Estimates, from a fitted model

For each compound: ML-estimated elastic constant C12 [GPa]; ML-estimated melting point [K]; ML-estimated volume per atom [Å^3]; ML-estimated thermal conductivity κ [W/(cm K)]; ML-estimated formation enthalpy [eV/at.]
MgN$_{0.2}$B$_{1.8}$ (P6/mmm): 65 1900 9.54 0.54 -0.36
ZnNi2F6 (I4/mmm): 96 1400 11.16 0.052 -2.4
LaFe$_{4}$O$_{6}$: 117 1700 11.66 0.0318 -2.1
TeO: 23.7 920 18.92 0.0432 -0.8
Ta2ZnPb3O9: 90 1500 13.52 0.0131 -2.2
Nb$_{2}$ZnPb$_{3}$O$_{9}$: 83 1400 13.55 0.0123 -2.1
GeB$_{2}$Mo$_{5}$ (I4/mcm): 163 2400 12.70 0.218 -0.36
ScPd$_{13}$: 144 1700 15.09 0.436 -0.21
Ti$_{0.95}$Si$_{0.05}$N$_{0.97}$O$_{0.23}$: 139 2400 9.92 0.117 -1.9
Te$_{0.15}$Ti$_{0.85}$Cr$_{0.91}$: 72 1700 14.88 0.0485 -0.18
Mn$_{0.75}$V$_{0.25}$: 50 1600 12.49 0.141 -0.17
Cd$_{4}$TeSe$_{3}$: 42.8 1400 29.2 0.0320 -0.66
PbMg$_{0.23}$Nb$_{0.77}$O$_{3}$: 73 1400 13.56 0.0125 -2.3
K4Na3Sn2Br15: 9.8 660 33.0 0.00495 -1.5
V$_{5}$SnB$_{2}$: 96 2100 12.46 0.209 -0.49
Fe$_{0.7}$Cu$_{0.3}$ (Fm-3m): 111 1300 12.11 0.463 0.10
K$_{2}$PdBr$_{6}$: 13.3 690 30.1 0.0078 -1.1
Sr$_{0.9}$Fe$_{0.1}$O: 51 2000 16.77 0.0226 -2.9
Ga$_{0.8}$Ru$_{6.28}$Rh$_{0.04}$Mo$_{0.88}$: 201 2000 13.94 0.206 -0.05
Zr$_{0.1}$Ti$_{0.9}$B$_{1.97}$: 55 3300 8.80 0.99 -1.1
LiRuO$_{2}$: 117 1500 9.37 0.072 -1.5
MgTa$_{2}$Sr$_{3}$O$_{9}$: 89 2300 12.82 0.0298 -3.3
Sr(HO)2 (P-3m1): 29.0 1000 12.00 0.085 -2.0
PtBr$_{2}$: 20.3 680 27.1 0.0378 -0.32
ScVMo: 96 1700 17.58 0.175 -0.07
ZrGe$_{1.9503}$Sn$_{0.0197}$: 69 1700 18.11 0.165 -0.67
Ca7MgNi4Sn12: 34.4 1100 23.9 0.141 -0.58